Output of a DFT surrogate for known or invented materials (not calculations):

interface of BiSc₀.₅Lu₀.₅O₃ with Sr₀.₅Pb₀.₅SnO₃, coherently strained to (001)-oriented LSAT / an ML model of a dielectric-dependent hybrid+SOC (remark: this method failed a lab check) / electron barrier from the first layer into the second: -0.61 eV
interface of SrTiO₃ with K₀.₅Ag₀.₅Ta₀.₂₅Nb₀.₇₅O₃, coherently strained to (001)-oriented K₀.₅Na₀.₅NbO₃ / an ML model of a dielectric-dependent hybrid+SOC (remark: this method failed a lab check) / electron barrier from the first layer into the second: -0.53 eV
BaSn0.25Ti0.75O3/SrSnO3 on La0.5Y0.5Al0.5Lu0.5O3(001) / an ML model of a dielectric-dependent hybrid+SOC (remark: this method failed a lab check) / electron barrier from the first layer into the second: 0.37 eV
interface of K₀.₅Ag₀.₅NbO₃ with K₀.₅Na₀.₅Ta₀.₇₅Nb₀.₂₅O₃, coherently strained to (001)-oriented La₀.₅Y₀.₅ScO₃ / an ML model of a dielectric-dependent hybrid+SOC (remark: this method failed a lab check) / electron barrier from the first layer into the second: 0.45 eV
interface of PbHf₀.₇₅Sn₀.₂₅O₃ with LaScO₃, coherently strained to (001)-oriented BiScO₃ / an ML model of a dielectric-dependent hybrid+SOC (remark: this method failed a lab check) / electron barrier from the first layer into the second: 2.12 eV
BaHf0.75Ti0.25O3/CaTiO3 on BaSn0.5Ti0.5O3(001) / an ML model of a dielectric-dependent hybrid+SOC (remark: this method failed a lab check) / electron barrier from the first layer into the second: -0.56 eV
β-Al0.25In0.5Ga1.25O3/β-Al0.75In0.25GaO3 on β-AlGaO3(010) / an ML model of a dielectric-dependent hybrid+SOC (remark: this method failed a lab check) / electron barrier from the first layer into the second: 0.91 eV
interface of NaTaO₃ with La₀.₅Y₀.₅Al₀.₇₅Sc₀.₂₅O₃, coherently strained to (001)-oriented SrHf₀.₅Ge₀.₅O₃ / an ML model of a dielectric-dependent hybrid+SOC (remark: this method failed a lab check) / electron barrier from the first layer into the second: 2.55 eV
interface of CaSn₀.₅Ti₀.₅O₃ with La₀.₅Bi₀.₅GaO₃, coherently strained to (001)-oriented Ba₀.₅Sr₀.₅TiO₃ / an ML model of a dielectric-dependent hybrid+SOC (remark: this method failed a lab check) / electron barrier from the first layer into the second: 0.01 eV
interface of β-Al₀.₂₅In₀.₅Ga₁.₂₅O₃ with β-(Al₀.₁₂₅Ga₀.₈₇₅)₂O₃, coherently strained to (010)-oriented β-Al₀.₅Ga₁.₅O₃ / an ML model of a dielectric-dependent hybrid+SOC (remark: this method failed a lab check) / electron barrier from the first layer into the second: 0.62 eV
β-AlIn0.5Ga0.5O3/β-Al0.75In0.5Ga0.75O3 on β-Ga2O3(010) / an ML model of a dielectric-dependent hybrid+SOC (remark: this method failed a lab check) / electron barrier from the first layer into the second: -0.08 eV
interface of PbZr₀.₅Sn₀.₅O₃ with Ca₀.₅Pb₀.₅Zr₀.₅Hf₀.₅O₃, coherently strained to (001)-oriented PbZr₀.₅Ti₀.₅O₃ / an ML model of a dielectric-dependent hybrid+SOC (remark: this method failed a lab check) / electron barrier from the first layer into the second: 1.58 eV
interface of β-(Al₀.₂₅Ga₀.₇₅)₂O₃ with β-Al₀.₅In₀.₂₅Ga₁.₂₅O₃, coherently strained to (010)-oriented β-Al₀.₇₅In₀.₅Ga₀.₇₅O₃ / an ML model of a dielectric-dependent hybrid+SOC (remark: this method failed a lab check) / electron barrier from the first layer into the second: -0.20 eV
interface of β-Al₁.₂₅In₀.₂₅Ga₀.₅O₃ with β-(Al₀.₃₇₅Ga₀.₆₂₅)₂O₃, coherently strained to (001)-oriented β-AlGaO₃ / an ML model of a dielectric-dependent hybrid+SOC (remark: this method failed a lab check) / electron barrier from the first layer into the second: 0.04 eV
interface of KTa₀.₂₅Nb₀.₇₅O₃ with Ca₀.₅Pb₀.₅Zr₀.₅Sn₀.₅O₃, coherently strained to (001)-oriented LaScO₃ / an ML model of a dielectric-dependent hybrid+SOC (remark: this method failed a lab check) / electron barrier from the first layer into the second: 2.19 eV
PbTiO3/K0.5Ag0.5NbO3 on K0.5Ag0.5TaO3(001) / an ML model of a dielectric-dependent hybrid+SOC (remark: this method failed a lab check) / electron barrier from the first layer into the second: -0.43 eV